Rough figures, taken from calculations and perturbed at random

Q: What does approximate DFT-HSE06 give for the (Sn_Ga + C_O) complex in monoclinic Ga₂O₃?
A: The (1+/1-) CTL above the VBM is 3.36 eV.

Q: What does approximate DFT-HSE06 give for the (Hᵢ + Y_Zr) complex in monoclinic ordered Hf₀.₅Zr₀.₅O₂ (space group #7) (an ordered alloy)?
A: The (1+/0) CTL above the VBM is 0.65 eV.